Estimates, from a fitted model

# ML-estimated melting point [kelvins]; ML-estimated Debye temperature θ_D [K]
TlScSb₂Se₆ 980, 167
Ba₂Cu 770, 122
vanadium pentachloride [No. 194] 310, 168
CaBi 1300, 170
ScFe 1500, 391
GeNb5 [Cmmm] 2000, 342
Gd₃AsH₁₂ 1000, 374
Rb2ZnI4 710, 103
RbSn(NH₂)₄ 610, 307
Sr₃W₂O₉ 1700, 351
boron monoselenide 1300, 341
Sm₃Al₅O₁₂ [No. 230] 2200, 639
Cu₂BrF 780, 173
Dy₂Zr₂Tl 1600, 222
PrCu₂EuPSb₂ 1400, 237
ReZn 1800, 351